Machine-learning estimates, not calculations

Crystal & Method & Remark & Result \\
\hline
Pd(111) on ScPO4(100) (zircon structure) & ML-r2SCAN+rVV10 & this method failed a lab check: a work of adhesion's change between two substrates & interfacial cleavage energy 0.83 J m-2 \\
cubic Pt(100)/orthorhombic BaCu$_2$Se$_2$(100) & ML-r2SCAN+rVV10 & this method failed a lab check: work of separation & work of separation (WoS) 2.64 J m-2 \\
I-42m Ag2BaGeS4(110) on R-3m Ba2PCl(0001) & ML-r2SCAN+rVV10 & - & work of separation (WoS) 0.72 J m-2 \\
cubic HoS(100)/tetragonal CuInS$_2$(110) & ML-r2SCAN+rVV10 & this method failed a lab check: work of separation & work of separation (WoS) 1.18 J m-2 \\